Approximate values from a learned model for real and hypothetical materials.

We ran ML-r2SCAN on crystalline AlTa on amorphous ZrO2 (remark: a learned potential made the glass; this method failed a lab check) and found that its EWF is 3.70 eV.
When crystalline WAlN$_{2}$ deposited on a-HfO$_{2}$ is calculated with ML-r2SCAN (remark: a learned potential made the glass; this method failed a lab check), the EWF is 4.01 eV.
We ran ML-r2SCAN on Pd$_{3}$Be deposited on a-SiO$_{2}$ (remark: a learned potential made the glass; this method failed a lab check) and found that its EWF is 4.62 eV.
We ran ML-r2SCAN on crystalline Nb$_{3}$ZrN$_{4}$ deposited on a-ZrO$_{2}$, interfacial oxygen 7 nm⁻² (remark: a learned potential made the glass; this method failed a lab check) and found that its EWF is 4.73 eV.
When Cu$_{3}$Au deposited on a-Al$_{2}$O$_{3}$ is calculated with ML-r2SCAN (remark: a learned potential made the glass; this method failed a lab check), the EWF is 4.38 eV.
We ran ML-r2SCAN on AlY on amorphous HfO2 (remark: a learned potential made the glass; this method failed a lab check) and found that its EWF is 3.31 eV.
When crystalline CuIr deposited on a-ZrO$_{2}$, interfacial oxygen 7 nm⁻² is calculated with ML-r2SCAN (remark: a learned potential made the glass; this method failed a lab check), the EWF is 5.81 eV.
When crystalline WTi deposited on a-ZrO$_{2}$ is calculated with ML-r2SCAN (remark: a learned potential made the glass; this method failed a lab check), the EWF is 3.72 eV.
We ran ML-r2SCAN on HfTi deposited on a-HfO$_{2}$ (remark: a learned potential made the glass; this method failed a lab check) and found that its EWF is 3.55 eV.
We ran ML-r2SCAN on Bi$_{3}$Fe deposited on a-HfO$_{2}$ (remark: a learned potential made the glass; this method failed a lab check) and found that its EWF is 4.37 eV.
When crystalline Pd deposited on a-Al$_{2}$O$_{3}$ is calculated with ML-r2SCAN (remark: a learned potential made the glass; this method failed a lab check), the EWF is 5.33 eV.
We ran ML-r2SCAN on Tl$_{3}$Hf deposited on a-ZrO$_{2}$, interfacial oxygen 2 nm⁻² (remark: a learned potential made the glass; this method failed a lab check) and found that its EWF is 3.73 eV.